Values estimated by a neural network for real and hypothetical materials (not first-principles results):

crystal, theory, remark, average bond length [Å]
amorphous aluminum silicon yttrium oxynitride (Al₀.₆₁Si₀.₂₈Y₀.₁₁O₀.₈₀₃N₀.₅₅₈), ML-r2SCAN+rVV10, a learned potential made the glass, 1.887
a-As₀.₄₁Te₀.₃Ti₀.₂Ge₀.₀₉, ML-r2SCAN+rVV10, a learned potential made the glass, 2.552
a-Sr₀.₄₅Ti₀.₃₁W₀.₂₄O₁.₇₉, ML-r2SCAN+rVV10, a learned potential made the glass, 2.257
a-C₀.₆₃B₀.₃₁N₀.₀₆ (ρ = 2.849 g/cm³), ML-r2SCAN+rVV10, a learned potential made the glass, 1.557
amorphous Ba84Co16 oxide, ML-r2SCAN+rVV10, a learned potential made the glass, 2.630
a-Nb₀.₇₃Ti₀.₁₄Mg₀.₁₃O₂.₂₃, ML-r2SCAN+rVV10, a learned potential made the glass, 1.965
amorphous Fe56B19Ta25, ML-r²SCAN, a learned potential made the glass, 2.577
amorphous Ta57Al23Hf20 oxide, ML-r2SCAN+rVV10, a learned potential made the glass, 1.967
"amorphous Nb-C alloy (25 at.% C, balance Nb, ρ = 1.945 g/cm³)", ML-r2SCAN+rVV10, a learned potential made the glass, 2.466
amorphous Al44Si36Sr20 oxide, ML-r2SCAN+rVV10, a learned potential made the glass, 1.981
a-Ti₀.₅₈Zn₀.₃₆Al₀.₀₆O₁.₆₁, ML-r2SCAN+rVV10, a learned potential made the glass, 1.952
amorphous Ta35Ge17Te48, ML-r2SCAN+rVV10, a learned potential made the glass, 2.698
amorphous Zn46In36Al18 oxide, ML-r2SCAN+rVV10, a learned potential made the glass, 2.025
amorphous silicon yttrium calcium oxynitride (Si₀.₇₂Y₀.₁₉Ca₀.₀₉O₁.₀₂₄N₀.₅₂₇), ML-r2SCAN+rVV10, a learned potential made the glass, 1.942
a-Si₀.₆₁Al₀.₁₈B₀.₁₅P₀.₀₆O₁.₈₆, ML-r2SCAN+rVV10, a learned potential made the glass, 1.605
amorphous S42La30Ta24Al4 oxide, ML-r2SCAN+rVV10, a learned potential made the glass, 2.073
amorphous Ba50Si50 oxynitride with 36% N, ML-r2SCAN+rVV10, a learned potential made the glass, 2.418
"melt-quenched amorphous Fe–Mo–La–Si (55 at.% Fe, 16 at.% Mo, 14 at.% La and 15 at.% Si)", ML-r²SCAN, a learned potential made the glass, 2.814
amorphous Ta47Ti34Pb19 oxide, ML-r2SCAN+rVV10, a learned potential made the glass, 2.083
amorphous Sb28As11Te46Se15, ML-r2SCAN+rVV10, a learned potential made the glass, 2.783
amorphous Fe₀.₈P₀.₁₃B₀.₀₇ alloy, ML-r²SCAN, a learned potential made the glass, 2.533
a-As₀.₄₆Ge₀.₃₆Se₀.₁₈, ML-r2SCAN+rVV10, a learned potential made the glass, 2.472
a-As₀.₆₁Te₀.₂Ge₀.₁₁Se₀.₀₈, ML-r2SCAN+rVV10, a learned potential made the glass, 2.523
a-Zn₀.₅₄Hf₀.₂₇In₀.₁₅Lu₀.₀₄O₁.₃₆, ML-r2SCAN+rVV10, a learned potential made the glass, 2.061
a-Te₀.₇₁Sb₀.₁₅Se₀.₁₄, ML-r2SCAN+rVV10, a learned potential made the glass, 2.817
a-H₀.₄₆Si₀.₂₇C₀.₁₉O₀.₀₈ (ρ = 2.083 g/cm³), ML-r2SCAN+rVV10, a learned potential made the glass, 1.835
amorphous Sn15Te76Sb9, ML-r2SCAN+rVV10, a learned potential made the glass, 2.925
a-Si₀.₉₄K₀.₀₆O₁.₉₁, ML-r2SCAN+rVV10, a learned potential made the glass, 1.755
amorphous Sr62Zr17B17Mg4, ML-r²SCAN, a learned potential made the glass, 3.490
amorphous Al63Y37 oxynitride with 12% N, ML-r2SCAN+rVV10, a learned potential made the glass, 2.045
a-Li₀.₄₃Ni₀.₂₇Se₀.₂Si₀.₁, ML-r2SCAN+rVV10, a learned potential made the glass, 2.536
amorphous Ni₀.₇₇Al₀.₂₃ alloy, ML-r²SCAN, a learned potential made the glass, 2.505